compound & symmetry & system & functional & remark & result \\
\hline
Nb & Im$\bar{3}$m, cubic & isolated O impurity & ML-r2SCAN & - & heat of solution from its element -2.83 eV \\
amorphous Si60Al29Ba11 oxynitride with 8% N & - & - & ML-r2SCAN with HSE06's shift & a learned potential made the glass; this method failed a lab check & predicted Tauc gap 6.08 eV \\
Sc2NiBi4 & P-4m2 & - & ML-r2SCAN & - & bulk modulus 66 GPa \\
Ra$_2$BiFeO$_6$ & P2$_1$/m, monoclinic & - & ML-r2SCAN+U & - & formation energy -2.08 eV/atom \\